Q: What does ML-r²SCAN+U give for URa2K3O6 (space group C2/m)?
A: The hole mass is 33 m_e.

Q: What does ML-r²SCAN+U+rVV10 give for Mg5Fe4O10 (space group Amm2)?
A: The shear modulus is 93 GPa.

Q: What does ML-r²SCAN+rVV10 give for an orthorhombic CoB(210)/cubic Ir(100) junction, fit 2 (remark: this method failed a lab check)?
A: The work of separation is 5.1 J/m².

Task: estimate the ML-r²SCAN+U result for V3Li3O8 (space group P-3m1).
Answer: shear modulus 49 GPa

Task: estimate the ML-r²SCAN result for a-(TiO2)0.523(SiO2)0.341(La2O3)0.136 (remark: a learned potential made the glass).
Answer: predicted gap with tail states 3.2 eV

Q: What does ML-r²SCAN+rVV10 give for a-Si6As16Se78 (remark: a learned potential made the glass)?
A: The density is 4.1 g/cm³.

Q: What does ML-r²SCAN give for Mn in Rh at 800 K?
A: The free energy of segregation to grain boundaries is -0.1 eV.

Q: What does ML-r²SCAN give for Ho2SiO4S (space group Pbcm)?
A: The formation energy is -3.4 eV/atom.

Task: estimate the ML-revTPSS result for Co4Mn3TiB16 (space group P3m1).
Answer: predicted band gap 0.0 eV

Q: What does ML-r²SCAN give for Ru8ScY3 (space group R3m)?
A: The formation energy is -0.3 eV/atom.

Q: What does ML-r²SCAN give for the ScPd/AlN(0001) metal-semiconductor junction?
A: The interface energy is 1.5 J/m².

Task: estimate the ML-r²SCAN+rVV10 result for a-Ge23Te22S55 (remark: a learned potential made the glass).
Answer: density 3.4 g/cm³